# Learned estimates of DFT results for possibly hypothetical materials (not simulated directly)

ML-r2SCAN+U run on CaGeO4·H2O (C2/c), at 300 K finished: isotopically pure lattice thermal conductivity = 3.9 W/(m K)
ML-r2SCAN+rVV10 run on fcc Al (100) on top of orthorhombic Pb2OClF (010) (remark: this method failed a lab check) finished: work of separation = 0.33 J/m²
ML-DFT (r2SCAN) run on YRuO4 (C2/c), at 300 K finished: isotopically pure lattice thermal conductivity = 7.4 W/(m K)
ML-DFT (r2SCAN) run on Rb3LaNb2O8 (P-3m1) finished: hole mass = 6.5 m_e
ML-DFT (r2SCAN) run on CsP4N7 (Pnma), (121) slab finished: surface energy = 1.30 J/m2
ML-r2SCAN+rVV10 with HSE06 band edges run on orthorhombic ScGe (010)/cubic CaO (100) Schottky contact (remark: this method failed a lab check) finished: electron barrier = 1.10 eV
ML-DFT (r2SCAN) run on K3ErSi2O7 (P6_3/mcm), (10-10) slab, from the bulk band edges (remark: 4f levels left out) finished: ionization energy = 4.59 eV
ML-hybrid DFT (HSE06) run on SrYAsS (P-3) finished: estimated band gap = 1.06 eV
ML-DFT (r2SCAN) run on FePd2In4 (Im-3) finished: shear modulus = 36.9 GPa
ML-r2SCAN+rVV10 run on Hg4Cd5Se4S5 (C222) finished: energy of formation = -0.50 eV/atom
ML-r2SCAN with HSE06 band edges run on olivine-type calcium orthogermanate, zinc dopant on an oxygen site (ZnO) (remark: further charges may be stable) finished: transition level above valence band (0/-1) = 4.74 eV
ML-DFT (r2SCAN) run on MgSc2ZrN4 (P4/mmm), (001) surface finished: surface energy = 1.29 J/m2
ML-r2SCAN+rVV10 with HSE06 band edges run on hexagonal Pt2Si3 (0001)/tetragonal PdSe (100) Schottky contact (remark: this method failed a lab check) finished: electron barrier = 0.21 eV
ML-r2SCAN+rVV10 run on 59Lu2O3–41La2O3 glass (mol%) (remark: a learned potential made the glass) finished: formation energy = -3.70 eV/atom
ML-r2SCAN on a learned potential's paths run on Ti5CSb3 (P6_3/mcm), migration of the titanium vacancy, path: the easiest finished: migration barrier = 2.28 eV
ML-DFT (r2SCAN) run on amorphous SiO2 with a CaZr overlayer (remark: a learned potential made the glass) finished: unrelaxed work of separation = 2.83 J/m²